# Output of a DFT surrogate for materials that may not exist (not first-principles results)

formula	symmetry	case	theory	remark	result
CsAcMo2O7	P4/mmm	-	ML-r²SCAN+U	-	hole mass 2.02 m_e
GeMg₂F₈	Fmm2	-	ML-r2SCAN meta-GGA	without LO-TO splitting	highest zone-center phonon frequency 682 cm⁻¹
interface between YCu₂ and 4H-SiC(0001̄)	-	-	ML-r2SCAN meta-GGA	-	interface energy 1.18 J/m²
Sr2Ca2SnTe5	Cm	-	ML-HSE06 hybrid DFT	-	estimated band gap 1.68 eV
Ag₂ZnGeSe₄(001) slab	I4̄2m	from the bulk band edges	ML-HSE06 hybrid DFT	-	ionization potential 5.19 eV
CsPdTaS₃	Cmcm	-	ML-r²SCAN+rVV10	-	estimated band gap 0.00 eV
VCrFeCo₃	P3m1	-	ML-r2SCAN meta-GGA	-	shear modulus 110 GPa
interface between CoSn₂ and N-terminated diamond(110)	-	-	ML-r²SCAN with HSE06 band edges	this method failed a lab check	electron barrier 2.40 eV